| compound | symmetry | functional | remark | result |
|---|---|---|---|---|
| largely disordered PtTi/a-Al<sub>2</sub>O<sub>3</sub> gate stack | - | ML-r2SCAN | a learned potential made the glass | unrelaxed work of separation 3.52 J/m² |
| La<sub>2</sub>S<sub>5</sub> | P4<sub>2</sub>/mnm | ML-r²SCAN+rVV10 | - | mean electron effective mass 0.59 m_e |
| MnYS<sub>3</sub> | C2 | ML-HSE06 | - | predicted band gap 0.94 eV |
| amorphous Al<sub>2</sub>O<sub>3</sub>-SiO<sub>2</sub>-Y<sub>2</sub>O<sub>3</sub>-TiO<sub>2</sub> (molar ratio 24.3:45.6:22.8:7.4) | - | an ML model of a learned potential | - | density 3.50 g/cm³ |